Estimated by a model fitted to DFT

With surrogate r²SCAN+rVV10, we obtain for monoclinic HfSe₃(101̄) covered by orthorhombic YAlO₃(001) a work of interfacial separation of 0.59 J/m2. With surrogate r²SCAN+rVV10, we obtain for orthorhombic TlF(100) covered by cubic HfB₁₂(100) (remark: this method failed a lab check: work of separation) a work of interfacial separation of 0.62 J/m2. Calculations on Sr(001) on RhSi(110) (FeSi structure) with surrogate r²SCAN+rVV10 (remark: this method has passed no lab check, and failed one on pairs that react) yield a work of separation (WoS) of 2.03 J/m2. Calculations on Ag(111) on PbO(001) (litharge structure) with surrogate r²SCAN+rVV10 (remark: this method failed a lab check: a work of adhesion's change between two substrates) yield a work of separation (WoS) of 0.63 J/m2.